# Neural-network predictions for materials that may not exist (not simulated directly)

With ML-r2SCAN, we obtain for amorphous Si0.63Zr0.26B0.11OxNy (N/(N+O) = 0.5) (remark: a learned potential made the glass) a low-frequency dielectric constant of 10.3.
Calculations on Eu on Ge(111) with ML-r2SCAN with HSE06 band edges (remark: this method failed a lab check) yield a Schottky barrier Φ_n of 0.51 eV.
Calculations on amorphous Ta0.7Tm0.3Te2.2 deposited on germanium with ML-r2SCAN with hybrid band edges (remark: a learned potential made the glass; this method failed a lab check; 4f levels left out) yield a ΔE_c (Ta0.7Tm0.3Te2.2 relative to Ge) of 1.47 eV.
Calculations on amorphous Ge0.76Ti0.24O2 with ML-r2SCAN+rVV10 (remark: a learned potential made the glass) yield a modulus of elasticity of 50.0 GPa.
Calculations on the interface of InxGa1−xP (x = 0.1875) with aluminum arsenide, pseudomorphic on InP(001) with ML-HSE06 + SOC (remark: this method failed a lab check) yield a ΔE_v (In0.1875Ga0.8125P relative to AlAs) of 0.28 eV.
With ML-r2SCAN, we obtain for AgAl(NbO4)F (C2/c) an ε_s of 15.3.
With ML-HSE06 + SOC, we obtain for the interface of AlAs1−xPx (x = 0.25) with In0.4375Al0.125Ga0.4375P, pseudomorphic on GaAs(110) (remark: this method failed a lab check) a ΔE_v (AlAs0.75P0.25 relative to In0.4375Al0.125Ga0.4375P) of -0.10 eV.
Calculations on the (130) facet of MgPtIn (Cmcm) with ML-r2SCAN yield a work function Φ of 4.02 eV.
Calculations on In0.1875Al0.375Ga0.4375As/In0.4375Ga0.5625Sb on AlAs(001) with ML-HSE06 + SOC (remark: this method failed a lab check) yield a ΔE_c (In0.4375Ga0.5625Sb relative to In0.1875Al0.375Ga0.4375As) of -0.22 eV.
Calculations on a trigonal lanthanum oxide (01-11)/strontium peroxide (001) stack with ML-r2SCAN+rVV10 (remark: this method failed a lab check) yield a work of separation W_sep of 0.67 J m⁻².
Calculations on tantalum(110) on a sodium tantalate (010) (orthorhombic perovskite type) substrate with ML-r2SCAN+rVV10 with HSE06 band edges yield a Schottky barrier Φ_n of 0.01 eV.
With ML-r2SCAN+rVV10 with HSE06 band edges, we obtain for monolayer BiOCl on Co(10-10) (remark: this method failed a lab check) a Schottky barrier Φ_n of -0.36 eV.